Estimates from a network trained on simulations for materials that may not exist (not simulated directly)

With ML-r2SCAN, we obtain for melt-quenched amorphous silicon aluminum scandium oxynitride (Al/(Si+Al+Sc) = 0.24, Sc/(Si+Al+Sc) = 0.07, N/(N+O) = 0.13) (remark: a learned potential made the glass) a predicted gap with tail states of 3.63 eV.

With ML-HSE06, we obtain for Ca8Hf2GaN9 (C2/m) a predicted band gap of 1.85 eV.

With ML-r2SCAN, we obtain for melt-quenched amorphous Ge0.3As0.42Se0.28 (remark: a learned potential made the glass) a static dielectric constant of 15.8.

Calculations on cubic MgAl2O4(100) on top of A15 Nb3Te(100) with ML-r2SCAN+rVV10 (remark: this method failed a lab check) yield a work of separation of 2.95 J/m².

Calculations on S vacancy hopping in PbTeS3 (P4mm) (ion charge: -2, path: the easiest) with ML-r2SCAN on a learned potential's paths yield a migration barrier of 0.49 eV.

With ML-r2SCAN+rVV10 with HSE06 band edges, we obtain for the tetragonal PdSe(001)/cubic Si(111) heterointerface, fit 3 a valence offset (film less substrate) of -0.14 eV.

Calculations on the Ca(111)/monoclinic tungsten trioxide-structured WO3(−101) interface with ML-r2SCAN+rVV10 (remark: this method failed a lab check) yield a work of separation of 3.26 J/m².

With ML-r2SCAN+rVV10 with HSE06 band edges, we obtain for Fd-3m Lu2Ti2O7(100) on Amm2 BaTiO3(100) a valence offset (film less substrate) of -0.11 eV.

Calculations on ScAuPt14 (F222) with ML-r2SCAN yield a plasma frequency of 4.66 eV.

Calculations on Ni(111) on Ta3N5(011) (pseudobrookite structure) with ML-r2SCAN+rVV10 (remark: this method failed a lab check) yield a work of separation of 2.05 J/m².

With ML-r2SCAN+rVV10, we obtain for the (110) surface of C6H8BKN4 (Cmc21) (from the bulk band edges) an ionization energy of 6.04 eV.

Calculations on Sc3W/SiO2 with ML-r2SCAN (remark: a learned potential made the glass; this method failed a lab check) yield an effective work function of 3.29 eV.

Calculations on CoMn2O5 (P-1) with ML-r2SCAN+U yield a bulk modulus of 161 GPa.

Calculations on Zr4V2Zn4Si6Sn3As (P1) with ML-r2SCAN yield a plasma frequency of 2.62 eV.

With ML-r2SCAN+U, we obtain for the Fe4MgO7 (10-10) surface (P6_3/m) (from the bulk band edges) an ionization energy of 6.35 eV.

With ML-HSE06, we obtain for melt-quenched amorphous Ga0.35Ge0.24Si0.41 (remark: a learned potential made the glass) a predicted gap without tail states of 1.93 eV.